EuSbO₄ (#14), (104̄) slab, from the bulk band edges by ML-HSE06 hybrid DFT => CBM depth below vacuum 5.3 eV
HfVO₄F (#12) by ML-r²SCAN + SOC => conduction band spin-splitting energy 0 meV
Sc2ZrO5 (P4212) by ML-PBE0 => mean atomic volume 13 Å³ per atom
Hg₃PI₃ (#6) by ML-r²SCAN + SOC => valence-band spin splitting Δv 12.9 meV